Surrogate-model predictions

We ran surrogate r2SCAN+rVV10 on hexagonal AuSn(10-11)/cubic BaSnO<sub>3</sub>(110) (remark: this method failed a lab check: work of separation) and found that its work of separation is 1.45 J m-2.
We ran surrogate r2SCAN+rVV10 on cubic Y<sub>2</sub>O<sub>3</sub>(110)/sulvanite-type Cu<sub>3</sub>VSe<sub>4</sub>(110) and found that its work of separation is 0.98 J m-2.
We ran surrogate r2SCAN+rVV10 on the Li(110)/O-terminated PtCoO<sub>2</sub>(01−11) interface (remark: this method has passed no lab check, and failed one on pairs that react) and found that its work of separation is 3.47 J m-2.
When rhombohedral Ti<sub>5</sub>Al<sub>2</sub>C<sub>3</sub>(0001)/tetragonal ZrAl<sub>3</sub>(101) is calculated with surrogate r2SCAN+rVV10, the work of separation is 3.53 J m-2.
When trigonal Sc<sub>2</sub>C(0001)/orthorhombic NiSi(111) is calculated with surrogate r2SCAN+rVV10, the work of separation is 3.52 J m-2.
We ran surrogate r2SCAN+rVV10 on cubic NiAl(110)/B2 TiRe(100) and found that its work of separation is 4.17 J m-2.
We ran surrogate r2SCAN+rVV10 on P63/mmc Nd(0001) on P63/mcm Hf5Si3(0001) and found that its work of separation is 2.68 J m-2.
When tetragonal Ti<sub>3</sub>Ge(110)/fcc Au(111) is calculated with surrogate r2SCAN+rVV10, the work of separation is 3.12 J m-2.
When trigonal CaMg<sub>2</sub>Sb<sub>2</sub>(0001)/trigonal SrMg<sub>2</sub>Sb<sub>2</sub>(0001) is calculated with surrogate r2SCAN+rVV10, the work of separation is 1.33 J m-2.
We ran surrogate r2SCAN+rVV10 on hexagonal La<sub>10</sub>Si<sub>8</sub>O<sub>3</sub>(10-10)/orthorhombic LaRh(111) and found that its work of separation is 1.94 J m-2.
We ran surrogate r2SCAN+rVV10 on rock-salt TbTe(100)/hcp Lu(10-10) and found that its work of separation is 1.51 J m-2.
We ran surrogate r2SCAN+rVV10 on cubic SrMg(100)/rock-salt LiF(100) (remark: this method failed a lab check: work of separation) and found that its work of separation is 0.33 J m-2.